## HgNiF4 (space group I41md)
ML-r²SCAN+U results
largest local moment: 1.77 μB

## SnZnCo2MnSi (space group P1, #1)
ML-DFT-r2SCAN results
largest local moment: 3.58 μB

## IrCuTe4 (space group C2/m, #12)
ML-r²SCAN+rVV10 results
largest local moment: 0.186 μB

## Ir6Ti12O25 (space group C2)
ML-r²SCANh results
largest local moment: 0.40 μB